Rough figures, taken from calculations and perturbed at random.

With the approximate HSE functional, the binding energy of the complex (> 0 is attractive) for neutral defects for a pair made of Sc on the Ga site and Ge on the Ga site (Sc_Ga–Ge_Ga) in alpha-GaN works out to about 0.54 eV.
In approximate HSE, the binding energy of the complex (> 0 is attractive) for neutral defects associated with a vacancy of O next to a vacancy of O in HfSiO4 (I41/amd) is 0.5 eV.
In the case of a pair made of C on the Si site and Al on the Si site (C_Si–Al_Si) in alpha-quartz SiO2 (P3_221), the binding energy of the complex (> 0 is attractive) for neutral defects from approximate HSE is about 1.3 eV.
Going by approximate HSE, the binding energy of the complex (> 0 is attractive) for neutral defects for a pair made of an O interstitial and substitutional Bi (O_i–Bi_Si) in diamond cubic Si should be 0.10 eV.
Modelling a pair made of an O monovacancy and C on the N site (V_O–C_N) in sinoite (Si2N2O) with approximate HSE, one finds that the binding energy of the complex (> 0 is attractive) for neutral defects is about 0.20 eV.
The approximate HSE data give the binding energy of the complex (> 0 is attractive) for neutral defects for a pair made of an O interstitial and substitutional Si (O_i–Si_Ge) in diamond-cubic Ge as about 1.31 eV.
The predicted binding energy of the complex (> 0 is attractive) for neutral defects for a pair made of a N interstitial and substitutional Te (N_i–Te_Si) in c-Si, using approximate HSE, is 1.56 eV.
Here the binding energy of the complex (> 0 is attractive) for neutral defects for B on Ga's site next to S on N's site in wurtzite GaN (P63mc) is given by approximate HSE as 0.3 eV.
Evaluating the binding energy of the complex (> 0 is attractive) for neutral defects for a pair made of substitutional S and substitutional Ga (S_Si–Ga_Si) in diamond cubic Si with approximate HSE gives 1.80 eV.
[approximate HSE] The binding energy of the complex (> 0 is attractive) for neutral defects for a pair made of N on the O site and Al on the Zr site (N_O–Al_Zr) in ordered Hf0.5Zr0.5O2 (Pc, ordered mixed crystal) is 1.90 eV.
Turning to the divacancy (V_C–V_C) in diamond (C), the approximate HSE binding energy of the complex (> 0 is attractive) for neutral defects amounts to 3.84 eV.
Approximate HSE puts the binding energy of the complex (> 0 is attractive) for neutral defects for a pair made of a N monovacancy and C on the B site (V_N–C_B) in BN (F-43m) (remark: C_B–v_N can rearrange into a lower defect; v_N can rearrange into a lower defect) at 3.3 eV.
The binding energy of the complex (> 0 is attractive) for neutral defects obtained with approximate HSE for a pair made of In on the Ga site and Ca on the Ga site (In_Ga–Ca_Ga) in β-Ga2O3 (C2/m) is 0.03 eV.
With approximate HSE, the binding energy of the complex (> 0 is attractive) for neutral defects for Zn on Si's site next to interstitial Fe in diamond cubic Si (Fd-3m) is about 1.47 eV.
